Estimates for ideal, clean interfaces

According to ML-r2SCAN+rVV10, TiAl3(101) with a Ta2Ni(101) overlayer has a work of interfacial separation of 4.85 J m-2. According to ML-r2SCAN+rVV10, Ni3P(110) with a WN(10-10) overlayer has a work of interfacial separation of 1.52 J m-2. According to ML-r2SCAN+rVV10, Zr(0001) on top of orthorhombic perovskite-structured LaScO3(100) (remark: this method failed a lab check: a work of adhesion's change between two substrates) has a work of separation (WoS) of 2.16 J m-2. According to ML-r2SCAN+rVV10, R-3m Sb(0001) on Fm-3m Pd(100) has a work of interfacial separation of 2.4 J m-2. According to ML-r2SCAN+rVV10, tetragonal GeO2(100) with a Sr(0001) overlayer (remark: this method failed a lab check: work of separation) has a work of interfacial separation of 2.07 J m-2. According to ML-r2SCAN+rVV10, I4/mmm WSi2(110) on Pm-3m MgAg(111) has a work of interfacial separation of 2.5 J m-2. According to ML-r2SCAN+rVV10, Zn2SnO4(001) [spinel (100)] with a LaRh(001) overlayer (remark: this method failed a lab check: work of separation) has a work of interfacial separation of 2.93 J m-2. According to ML-r2SCAN+rVV10, Rh2P(100) with a Zr3Te(100) overlayer has a work of interfacial separation of 4.26 J m-2. At the ML-r2SCAN+rVV10 level, ScRh3(100) with a PdTe(10-10) overlayer shows a work of interfacial separation of 2.51 J m-2. According to ML-r2SCAN+rVV10, Ta(110) on Ca-ended CaSnO3(010) (orthorhombic perovskite structure) (remark: this method failed a lab check: a work of adhesion's change between two substrates) has a work of separation (WoS) of 1.89 J m-2. At the ML-r2SCAN+rVV10 level, Pb(001) on TiAl-ended Ti3AlN(001) (antiperovskite structure) (remark: this method has passed no lab check, and failed one on pairs that react) shows a work of separation (WoS) of 1.51 J m-2. At the ML-r2SCAN+rVV10 level, P-3m1 Sc2C(01-11) on Cmcm FeAl6(001) shows a work of interfacial separation of 2.48 J m-2. At the ML-r2SCAN+rVV10 level, Ta2C(01-11) with a ZrRh3(111) overlayer shows a work of interfacial separation of 4.31 J m-2. At the ML-r2SCAN+rVV10 level, Na(111) with a MnSb(10-10) overlayer shows a work of interfacial separation of 1.18 J m-2. At the ML-r2SCAN+rVV10 level, Fm-3m Al(110) on Fdd2 Y3Ge5(001) shows a work of interfacial separation of 1.69 J m-2. At the ML-r2SCAN+rVV10 level, Ta3S2(010) with a Cr3C2(001) overlayer shows a work of interfacial separation of 1.75 J m-2. According to ML-r2SCAN+rVV10, hexagonal C(0001) with a Ta2N(0001) overlayer has a work of interfacial separation of 1.38 J m-2. At the ML-r2SCAN+rVV10 level, ZrPtGe(100) with a NbAs(001) overlayer shows a work of interfacial separation of 4.2 J m-2. According to ML-r2SCAN+rVV10, AuSn(10-11) with a NdHg(110) overlayer has a work of interfacial separation of 1.92 J m-2. According to ML-r2SCAN+rVV10, Cu3Au(111) on top of Ti-ended 312 MAX-structured Ti3SiC2(0001) (remark: this method has passed no lab check, and failed one on pairs that react) has a work of separation (WoS) of 4.05 J m-2. According to ML-r2SCAN+rVV10, Dy(10-10) with a TiRe(110) overlayer has a work of interfacial separation of 3.34 J m-2. According to ML-r2SCAN+rVV10, hexagonal CdS(11-20) with a CoGa(110) overlayer (remark: this method failed a lab check: work of separation) has a work of interfacial separation of 0.92 J m-2. According to ML-r2SCAN+rVV10, MgCN2(01-12) with a TaN(11-20) (P-6m2) overlayer (remark: this method failed a lab check: work of separation) has a work of interfacial separation of 1.53 J m-2. According to ML-r2SCAN+rVV10, P6/mmm YCu5(10-10) on P63/mmc BN(0001) (remark: this method failed a lab check: work of separation) has a work of interfacial separation of 0.43 J m-2.